Rough figures, taken from calculations and perturbed at random

With approximate HSE06, we obtain for a complex of fluorine in place of one oxygen atom and a Hf_In substitution in crystalline InGaZnO4, with Ga and Zn ordered in rows a E_B (neutral) of -0.57 eV.

Calculations on the N_C-O_C complex in cubic diamond (C) with approximate HSE06 yield a binding energy (positive if they attract) (between neutral defects) of 4.43 eV.

Calculations on a nearest-neighbor pair of a Zr atom occupying a Hf site and substitutional Sr on the Hf sublattice in m-HfO2 with approximate HSE06 (remark: the host may rearrange around Sr_Hf(0)) yield a binding energy (positive if they attract) (Sr_Hf(0) + Zr_Hf(0) → Sr_Hf–Zr_Hf(0)) of -0.64 eV.

With approximate HSE06, we obtain for the 1NN complex of an empty Ti lattice site with an empty O lattice site in anatase (TiO2) (remark: the host may rearrange around v_O–v_Ti(+1); the host may rearrange around v_Ti(-1)) a binding energy (positive if they attract) (v_O(+2) + v_Ti(-1) → v_O–v_Ti(+1)) of 1.38 eV.

With approximate HSE06, we obtain for Hf replacing an Al atom paired with N on the O site in θ-Al2O3 a binding energy with pair and constituents neutral of 4.01 eV.

With approximate HSE06, we obtain for Ga at a Si site paired with Sb at a Si site in Si-I a pair binding energy (Ga_Si(-1) + Sb_Si(+1) → Ga_Si–Sb_Si(0)) of 0.71 eV.

Calculations on the Al_Ga-Mg_Ga pair in wurtzite GaN (P63mc) with approximate HSE06 yield a binding energy at E_F = the conduction band's bottom of -0.01 eV.

With approximate HSE06, we obtain for Al on Hf's site next to C on O's site in HfZrO4 (Pc) (an ordered alloy) a binding energy (positive if they attract) (Al_Hf(-1) + C_O(-2) → Al_Hf–C_O(-3)) of -0.73 eV.

With approximate HSE06, we obtain for a complex of N at a site normally held by O and Zn on the Ga sublattice at nearest-neighbour separation in β-Ga2O3 a binding energy of the pair in charge state -2 of -0.69 eV.

Calculations on Cl replacing an O atom paired with a Na_Zn substitution in wurtzite ZnO with approximate HSE06 (remark: a level of Na_Zn may be missing) yield a neutral complex dissociation energy of 3.1 eV.

Calculations on a single Al vacancy immediately neighbouring Ca at a site normally held by Al in wurtzite AlN with approximate HSE06 (remark: the host may rearrange around Ca_Al–v_Al(0); Ca_Al–v_Al can rearrange into a lower defect; v_Al can rearrange into a lower defect) yield a reaction energy gain for Ca_Al(0) + v_Al(0) → Ca_Al–v_Al(0) of 1.46 eV.

With approximate HSE06, we obtain for the nearest-neighbour configuration of the Bi_Ge substitutional defect and As occupying one Ge site in germanium a binding energy (positive if they attract) (Fermi level at the valence band's top) of -0.53 eV.

Calculations on a complex of a hafnium atom occupying an yttrium site and the oxygen vacancy in bixbyite Y2O3 with approximate HSE06 yield a charge-conserving binding energy for Hf_Y(-1) + v_O(-1) → Hf_Y–v_O(-2) of 0.29 eV.

Calculations on the C_N-V_B pair in c-BN with approximate HSE06 (remark: C_N–v_B can rearrange into a lower defect) yield an association energy for C_N(-1) + v_B(-1) → C_N–v_B(-2) of 0.79 eV.

With approximate HSE06, we obtain for S on O's site next to interstitial O in alpha-quartz SiO2 a binding energy (positive if they attract) (S_O(0) + O_i(-2) → S_O–O_i(-2)) of 0.89 eV.

Calculations on Si on Hf's site next to a vacancy of Hf in hafnon (HfSiO4) with approximate HSE06 yield a binding energy (positive if they attract) (Si_Hf(0) + v_Hf(0) → Si_Hf–v_Hf(0)) of 1.58 eV.

With approximate HSE06, we obtain for a complex of a Ti atom occupying a Zr site and an Y_Zr substitution in monoclinic ZrO2 (P21/c) a binding energy with the Fermi level at mid-gap of 0.2 eV.

Calculations on Ti on Si's site next to a vacancy of C in 4H-SiC with approximate HSE06 yield a binding energy of the pair in charge state +2 of 0.72 eV.

Calculations on the Sn_Ga substitutional defect paired with Ga on the As sublattice at nearest-neighbour distance in zinc-blende GaAs with approximate HSE06 (remark: Ga_As–Sn_Ga(-1) can rearrange into a lower defect) yield a binding energy at E_F = mid-gap of 1.01 eV.

Calculations on the Si_As-V_B complex in zinc-blende BAs with approximate HSE06 yield an energy released by the reaction Si_As(-1) + v_B(0) → Si_As–v_B(-1) of 0.25 eV.